Crystal	Theory	Remark	Work of separation [J/m²]
tetragonal PaAs2(001)/hexagonal tantalum disulfide (0001) stack	ML-r²SCAN+rVV10	this method failed a lab check	0.81